Machine-learned estimates follow: all values approximate what the named method would give, and none is a calculation or measurement. Some random noise has been added.

Evaluating the binding energy (separated minus paired, all defects neutral) for substitutional Sn with the Cu interstitial as its nearest neighbour in Ge with ML-estimated HSE06 gives 0.00 eV.
In this work, the best-site segregation energy (interface minus semiconductor interior) for a substitutional Bi atom at the buried interface of NbAl3 (D022)-covered Si(001) (remark: an idealized interface) at the ML-estimated r2SCAN level is about -0.6 eV.
For a system consisting of Te on the Ge sublattice at an interface site in the PdGe/Ge(111) stack (remark: an idealized interface), the ML-estimated r2SCAN minimum segregation energy (interface minus semiconductor interior, at the most favourable site) is about -2.42 eV.
According to ML-estimated r2SCAN, the segregation energy (negative when the best interface site is more stable than a site inside the semiconductor) for Pd2Ge on SiGe(001) with Sb on a host lattice site at the interface (remark: an idealized interface) equals -1.1 eV.
For the interfacial dopant segregation energy for Se at a site normally held by Ge located at the Ge(110)/Ru2Si boundary (remark: an idealized interface), the ML-estimated r2SCAN value is -2.2 eV.
Evaluating the separation energy per unit area (after relaxation, impurity kept on the side that minimizes the energy) for a layer of Sr(001) on a substrate of BaO-ended BaZrO3(001) (cubic perovskite structure) with 4.3 atoms of Mn per square nanometre sandwiched between them (remark: this method failed a lab check: a work of adhesion's change between two substrates) with ML-estimated r2SCAN+rVV10 gives 0.64 J/m².
The ML-estimated HSE06 binding energy (separated minus paired, all defects neutral) for one Sb atom in place of a host Ge atom and Hf on the Si sublattice on neighbouring sites in SiGe, ordered as zinc blende (the real alloy is random) is about 1.1 eV.
